Compound; Symmetry; System; Method; Median relaxation time τ of the heat carriers [ps]
C9H16O3; P21; at 300 K; ML-r2SCAN meta-GGA; 4.2
La₃CuAl₂O₉; P-3c1, no. 165; at 300 K; ML-r2SCAN meta-GGA; 2.53
VAsO₄; Pnna, no. 52; at 300 K; ML-r2SCAN meta-GGA; 3.33
Ac₃O₄Cl; P4/mmm, no. 123; at 300 K; ML-r2SCAN meta-GGA; 7.9
LiTmTe₂; R-3m, no. 166; at 300 K; ML-r²SCAN+rVV10; 7.6
lanthanum yttrium oxide; I4₁/amd, no. 141; at 300 K; ML-r2SCAN meta-GGA; 19.9
Gd2TiO5; C2/c; at 300 K; ML-r2SCAN meta-GGA; 8.4
CaPtCuO₄; Imma, no. 74; at 300 K; ML-r2SCAN meta-GGA; 20.1
KNbWS₆; Ima2, no. 46; at 300 K; ML-r2SCAN meta-GGA; 3.07
ZrZnCu₂Ag₂GeS₄; P-1, no. 2; at 300 K; ML-r2SCAN meta-GGA; 3.22
KCdZn2(BO3)2Cl; P-31c; at 300 K; ML-r2SCAN meta-GGA; 4.6
boron; Cccm, no. 66; at 300 K; ML-r²SCAN+rVV10; 22.1
RaW₂(PO₄)₂; P2₁/c, no. 14; at 300 K; ML-r²SCAN+U; 10.0
ScGaO₃; P6₃cm, no. 185; at 300 K; ML-r2SCAN meta-GGA; 14.2
Pb₃TeO₅; P2₁, no. 4; at 300 K; ML-r2SCAN meta-GGA; 8.2
Th3TeO8; Cm; at 300 K; ML-r²SCAN+rVV10; 8.4
CaSn3S4; R3; at 300 K; ML-r²SCAN+rVV10; 7.9
Ba2Sc3Ga5C3O8; Pmc21; at 300 K; ML-r2SCAN meta-GGA; 9.8
Ag₂SnGeSe₄; I-42m, no. 121; at 300 K; ML-r2SCAN meta-GGA; 2.30
GaS₄; C2/c, no. 15; at 300 K; ML-r²SCAN+rVV10; 6.9
RbNaZnO₂; C2/c, no. 15; at 300 K; ML-r2SCAN meta-GGA; 2.33
SrCaCu2F8; I-4; at 300 K; ML-r2SCAN meta-GGA; 3.39
MnIrF6; P-31c; at 300 K; ML-r²SCAN+U; 8.4
Ba₃InH₃F₆; P6₃/m, no. 176; at 300 K; ML-r2SCAN meta-GGA; 10.5
Mg₂W₃Se₅S₃; Pm, no. 6; at 300 K; ML-r²SCAN+rVV10; 36.9
Hf7Ti6Sn7O40; Pnc2; at 300 K; ML-r2SCAN meta-GGA; 9.5
BaU2O4(AsO4)2; P21/c; at 300 K; ML-r2SCAN meta-GGA; 5.8
CsK3Tm4O8; P-1; at 300 K; ML-r2SCAN meta-GGA; 12.2
lutetium scandate; Pnma, no. 62; at 300 K; ML-r2SCAN meta-GGA; 6.4
W₆PCl₁₇; C2, no. 5; at 300 K; ML-r²SCAN+U+rVV10; 18.4
AlGaW2O8; P2/c; at 300 K; ML-r²SCAN+U; 11.1
BiTa₇O₁₉; P-6c2, no. 188; at 300 K; ML-r2SCAN meta-GGA; 1.25